These calculated values have been blurred a little, so none is exact

Calculations on a nearest-neighbor pair of a vacancy on the C site and substitutional O on the C sublattice in 3C-SiC with approximate HSE06 yield a binding energy evaluated at the valence band's top of -1.75 eV. Calculations on a complex of Ba in place of one Hf atom and a Ti_Hf substitution in monoclinic HfO2 (P21/c) with approximate HSE06 yield an energy gain upon Ba_Hf(-2) + Ti_Hf(0) → Ba_Hf–Ti_Hf(-2) of 0.38 eV. Calculations on Cl on O's site next to Ta on Zr's site in monoclinic ZrO2 with approximate HSE06 (remark: the host may rearrange around Cl_O(+3)) yield a binding energy (positive if they attract) (Cl_O(+3) + Ta_Zr(+1) → Cl_O–Ta_Zr(+4)) of -0.85 eV. Calculations on a complex of a C atom occupying an O site and Hf in place of one Al atom in α-Al2O3 with approximate HSE06 yield a binding energy in the neutral charge state of 4.16 eV. With approximate HSE06, we obtain for the 1NN complex of an interstitial H atom with a single La atom replacing Hf in HfZrO4 (Pc) (an ordered alloy) (remark: the host may rearrange around La_Hf–H_i(+2); the host may rearrange around La_Hf(+2)) an equilibrium binding energy at the host's own trapped hole's level of -0.32 eV. Calculations on the Au-on-Si substitution adjacent to Sb at a site normally held by Si in diamond cubic Si (Fd-3m) with approximate HSE06 yield an energy gain upon Au_Si(0) + Sb_Si(+1) → Au_Si–Sb_Si(+1) of 0 eV. With approximate HSE06, we obtain for S occupying one N site with S at a site normally held by N as its nearest neighbour in cubic BN a pair binding energy at total charge 0 of 0.97 eV. Calculations on the nearest-neighbour configuration of one As atom in place of a host Si atom and substitutional C on the O site in α-quartz SiO2 with approximate HSE06 (remark: As_Si–C_O can rearrange into a lower defect) yield a binding energy (positive if they attract) (As_Si(-1) + C_O(0) → As_Si–C_O(-1)) of 2.02 eV.